Surrogate-model predictions

{"compound": "film of Ca(111) on orthorhombic perovskite-type LaGaO3(120)", "method": "ML-r2SCAN+rVV10", "remark": "this method failed a lab check: a work of adhesion's change between two substrates", "interface separation energy [J/m²]": 2.08}
{"compound": "Pnma Ni2Si(101) on Pnma IrGe(101)", "method": "ML-r2SCAN+rVV10", "work of separation per unit area [J/m²]": 4.05}
{"compound": "tetragonal Mo5Ge3(101)/cubic Nb(110) interface", "method": "ML-r2SCAN+rVV10", "work of separation per unit area [J/m²]": 4.32}
{"compound": "W(100) (Pm-3n)/monoclinic Lu2WO6(101) interface", "method": "ML-r2SCAN+rVV10", "remark": "this method failed a lab check: work of separation", "work of separation per unit area [J/m²]": 2.63}